Surrogate-model predictions

When Pt migration by the interstitial mechanism in C (space group Fd-3m) (diamond-cubic, charge +2) is calculated with ML-predicted r2SCAN, the migration barrier is 4.38 eV. When migration of the Cd interstitial in ordered zinc-blende SiGe (q=+2) is calculated with ML-r2SCAN, the migration barrier is 0.48 eV. We ran surrogate r2SCAN on migration of the vanadium interstitial in β-Ga2O3 (q=+2) and found that its migration barrier is 0.88 eV. We ran surrogate HSE06 on migration of the vanadium interstitial in wurtzite AlN (q=+3) and found that its migration barrier is 2 eV. We ran ML-predicted r2SCAN on migration of the Sn interstitial in 4H-SiC (q=-2) and found that its migration barrier is 2.07 eV. When migration of the Cl_As–V_As pair in zinc-blende AlAs (q=-1) is calculated with surrogate r2SCAN, the migration barrier is 2.7 eV. We ran surrogate r2SCAN on migration of the Cr interstitial in zinc-blende CdTe (q=0) and found that its migration barrier is 0.49 eV. When migration of the Au interstitial in wurtzite BeO (q=0) is calculated with ML-r2SCAN, the migration barrier is 0.85 eV. When migration of the Ni interstitial in zinc-blende InP (q=0) is calculated with ML-HSE06, the migration barrier is 0.74 eV. We ran ML-estimated r2SCAN on migration of the Ca_Ti–V_Ti pair in C54 TiSi2 and found that its migration barrier is 3.56 eV. We ran ML-predicted r2SCAN on Se migration by the vacancy mechanism in Y2O3 (space group Ia-3) (bixbyite, on O's site, paired with a vacancy of O, charge 0) and found that its migration barrier is 3 eV. We ran ML-predicted HSE06 on migration of the Ba interstitial in zinc-blende ZnS (q=+2) and found that its migration barrier is 1.12 eV.